Surrogate-model predictions

compound & functional & remark & interface separation energy [J/m^2] \\
\hline
P6/mmm HfB2(11-20) on Pna2_1 CdP2(100) & estimated r²SCAN+rVV10 & this method failed a lab check: work of separation & 1.94 \\
Cmcm LaRh(010) on F-43m GaAs(100) & estimated r²SCAN+rVV10 & this method failed a lab check: work of separation & 2.63 \\
Pm-3m ScPd3(111) on P2_1/c MoO2(010) & estimated r²SCAN+rVV10 & - & 2.21 \\
Pbam Ti9Se2(010) on P2_1/m TiS3(001) & estimated r²SCAN+rVV10 & this method failed a lab check: work of separation & 2.85 \\
Ibam Ba2ZnSb2(010) on P2_1/c TaON(100) & estimated r²SCAN+rVV10 & - & 1.02 \\
Fm-3m ScAs(100) on Fm-3m HoS(100) & estimated r²SCAN+rVV10 & - & 1.71 \\
Fdd2 Sr3As4(110) on Fm-3m RbF(100) & estimated r²SCAN+rVV10 & - & 0.43 \\
P-3m1 Sc2C(01-11) on Ccce AuSn4(110) & estimated r²SCAN+rVV10 & - & 1.91 \\
Fd-3m LiGa(110) on I-42d AgGaTe2(103) & estimated r²SCAN+rVV10 & this method failed a lab check: work of separation & 1.2 \\
Fm-3m BaF2(110) on R-3m CsICl2(01-12) & estimated r²SCAN+rVV10 & - & 0.18 \\
Pnma TcP3(100) on Pnma BaCu2S2(100) & estimated r²SCAN+rVV10 & - & 1.41 \\
I4/m Nb4N5(100) on Pm-3n W(111) & estimated r²SCAN+rVV10 & - & 4.32 \\
Fd-3m HfMo2(110) on Fm-3m Ir(100) & estimated r²SCAN+rVV10 & - & 6.08 \\
P6_3/mmc Os(10-11) on Fd-3m Ge(100) & estimated r²SCAN+rVV10 & this method failed a lab check: work of separation & 3.62 \\
Ccce AuSn4(001) on I4/mcm Co2B(101) & estimated r²SCAN+rVV10 & - & 2.7 \\
Fm-3m ZrO2(111) on P-3m1 CaCd2P2(0001) & estimated r²SCAN+rVV10 & - & 0.72 \\